Machine-learning estimates, not calculations

Pm-3m VRh3(110) on P-3m1 MgO2H2(0001) | ML-estimated r2SCAN+rVV10 (remark: this method failed a lab check: work of separation) | work of separation: 0.72 J m⁻²
P63/mcm Y5Si3(10-10) on Fm-3m Cu(110) | ML-estimated r2SCAN+rVV10 | work of separation: 3.09 J m⁻²
P63/mmc Ru(10-10) on P6/mmm HfB2(0001) | ML-estimated r2SCAN+rVV10 | work of separation: 6.26 J m⁻²
P63/mmc BN(0001) on C2/m MgV2O6(001) | ML-estimated r2SCAN+rVV10 | work of separation: 0.27 J m⁻²